Machine-learning estimates, not calculations

Calculations on an extra F atom between lattice sites as a nearest neighbour of an interstitial Cr atom in β-Ga2O3 with ML-predicted HSE06 yield a binding energy (positive if they attract) (between neutral defects) of 3.19 eV.
With ML-estimated HSE06, we obtain for the P_N substitutional defect in the first coordination shell of La substituting for Ga in wurtzite GaN a stabilization energy of the pair in La_Ga(+1) + P_N(+1) → La_Ga–P_N(+2) of 0.35 eV.
With ML-estimated HSE06, we obtain for S in place of one As atom beside a Hf atom occupying an In site in In0.5Ga0.5As, with In and Ga in alternate (001) planes (the real alloy is mostly random) a binding energy, neutral complex from neutral partners of -0.19 eV.
Calculations on the F_O-La_Hf pair in m-HfO2 with ML-estimated HSE06 yield a binding energy for F_O(+1) + La_Hf(-1) → F_O–La_Hf(0) of 0.56 eV.
Calculations on a S atom occupying a C site next to a Cu_i interstitial in 4H-SiC with surrogate HSE06 yield a neutral binding energy of 1.31 eV.